| formula | symmetry | theory | absorptive part of the interband relative permittivity at 1 eV |
|---|---|---|---|
| La2Zn3Al | Fmmm | ML-r²SCAN | 33.8 |